Estimated by a model fitted to DFT

MgB7(001)/AlN(10-10) / ML-r²SCAN+rVV10 / interfacial work of separation 2.58 J m-2